1. La4GaB2 (Cmcm), (001) surface: ML-DFT-r2SCAN surface energy 0.72 J m-2
2. bismuth sulfide Bi3S4 (R-3m): ML-DFT-r2SCAN bulk modulus B_0 30.1 GPa
3. TiSi2 (titanium disilicide) (Pnma), (201) surface plane: ML-DFT-r2SCAN electron work function 4.39 eV
4. La6Sc4Al3Ga4Ag (P63/mmc): ML-DFT-r2SCAN modulus of elasticity in shear 32.7 GPa
5. amorphous Hf0.9Ti0.1S1.71N0.19 on Si: ML-r²SCAN with hybrid band edges (remark: a learned potential made the glass; this method failed a lab check) conduction band step from Si to Hf0.9Ti0.1S1.71N0.19 0.86 eV
6. Fr5Y2Si4O13F (P21/m), O vacancy: ML-DFT-HSE06 (remark: further charges may be stable) (1+/0) thermodynamic transition level above the valence band edge 2.98 eV
7. MgZnGe2As4 (I-4), neutral As vacancy, As-rich: ML-r²SCAN+rVV10 formation energy E_f 2.34 eV
8. P63/mmc WS2(0001) on Cmc21 MoP2(111): ML-r²SCAN+rVV10 (remark: this method failed a lab check) work of separation 0.43 J m-2